# Approximate values from a learned model for possibly hypothetical materials (not simulated directly)

| Formula | Method | Electron barrier [eV] |
|---|---|---|
| Cd(0001)/Sn-terminated orthorhombic perovskite-type SrSnO3(010) interface | ML-r²SCAN+rVV10 with HSE06 band edges | 0.67 |